Neural-network predictions for materials that may not exist (not simulated directly)

ML-r2SCAN+rVV10 run on In–Sn–Ti–O glass (19.4 at.% In, 11 at.% Sn, 6.2 at.% Ti and 63.4 at.% O) (remark: a learned potential made the glass) finished: energy of formation ΔEf = -2.05 eV per atom
ML-r²SCAN run on monoclinic Ag2CuNb6 (C2/m), (010) face finished: E_vac − EF = 4.34 eV
ML-r2SCAN+U+rVV10 and PBEsol+U run on CaMnI4 (C2/m) finished: high-frequency relative permittivity = 4.45
ML-r2SCAN+rVV10 with HSE06 band edges run on TiN (001) on KCl (110) finished: n-SBH = 1.60 eV